Properties predicted by machine learning for known or invented materials (not simulated directly)

We ran ML-r2SCAN+rVV10 on monolayer TiS3 on Y(0001) and found that its unrelaxed separation energy per unit area is 6.11 J m⁻².

We ran ML-r2SCAN+rVV10 on monolayer ZrS3 on Sn(101) and found that its unrelaxed separation energy per unit area is 0.34 J m⁻².

We ran ML-r2SCAN+rVV10 on platinum diselenide monolayer on a Pt$_3$Sn(111) electrode and found that its unrelaxed separation energy per unit area is 1.20 J m⁻².

We ran ML-r2SCAN+rVV10 on h-BN monolayer on a nickel disilicide (111) electrode and found that its unrelaxed separation energy per unit area is 0.28 J m⁻².

When hafnium diselenide monolayer on an iridium(110) electrode is calculated with ML-r2SCAN+rVV10, the unrelaxed separation energy per unit area is 1.63 J m⁻².

We ran ML-r2SCAN+rVV10 on MoSSe monolayer (S side down) on a HfSiS electrode and found that its unrelaxed separation energy per unit area is 0.30 J m⁻².

When zirconium disulfide monolayer on a cobalt disilicide (111) electrode is calculated with ML-r2SCAN+rVV10, the unrelaxed separation energy per unit area is 0.63 J m⁻².

We ran ML-r2SCAN+rVV10 on monolayer α-In2Se3 (octahedral In down) on ZrC(100) and found that its unrelaxed separation energy per unit area is 0.70 J m⁻².

When indium monoselenide monolayer on an arsenic(01-12) electrode is calculated with ML-r2SCAN+rVV10, the unrelaxed separation energy per unit area is 0.28 J m⁻².

When monolayer α-In2Se3 (tetrahedral In down) on NiAl(110) is calculated with ML-r2SCAN+rVV10, the unrelaxed separation energy per unit area is 0.34 J m⁻².

When monolayer PbI2 on Pt(100) is calculated with ML-r2SCAN+rVV10, the unrelaxed separation energy per unit area is 1.54 J m⁻².

When bismuth telluride monolayer on an indium(001) electrode is calculated with ML-r2SCAN+rVV10, the unrelaxed separation energy per unit area is 0.42 J m⁻².

When arsenene monolayer on an osmium(0001) electrode is calculated with ML-r2SCAN+rVV10, the unrelaxed separation energy per unit area is 1.97 J m⁻².

When monolayer BiOCl on Re(10-10) is calculated with ML-r2SCAN+rVV10, the unrelaxed separation energy per unit area is 0.64 J m⁻².

When α-In$_2$Se$_3$ monolayer (tetrahedral indium down) on a ruthenium(10-11) electrode is calculated with ML-r2SCAN+rVV10, the unrelaxed separation energy per unit area is 4.20 J m⁻².

When monolayer HfSe2 on Au(110) is calculated with ML-r2SCAN+rVV10, the unrelaxed separation energy per unit area is 0.74 J m⁻².

When titanium trisulfide monolayer on a zirconium silicon telluride electrode is calculated with ML-r2SCAN+rVV10, the unrelaxed separation energy per unit area is 0.30 J m⁻².

We ran ML-r2SCAN+rVV10 on zirconium diselenide monolayer on a titanium nitride (110) electrode and found that its unrelaxed separation energy per unit area is 1.49 J m⁻².

When monolayer PdS2 on PtTe is calculated with ML-r2SCAN+rVV10, the unrelaxed separation energy per unit area is 0.32 J m⁻².

When palladium diselenide monolayer on a cobalt(10-10) electrode is calculated with ML-r2SCAN+rVV10, the unrelaxed separation energy per unit area is 3.57 J m⁻².

We ran ML-r2SCAN+rVV10 on gallium selenide monolayer on a titanium ditelluride electrode and found that its unrelaxed separation energy per unit area is 0.25 J m⁻².

When bismuth oxyiodide monolayer on a palladium(100) electrode is calculated with ML-r2SCAN+rVV10, the unrelaxed separation energy per unit area is 1.08 J m⁻².

We ran ML-r2SCAN+rVV10 on monolayer WSi2N4 on TiSe2 and found that its unrelaxed separation energy per unit area is 0.29 J m⁻².

When tungsten disulfide monolayer on a copper(111) electrode is calculated with ML-r2SCAN+rVV10, the unrelaxed separation energy per unit area is 0.83 J m⁻².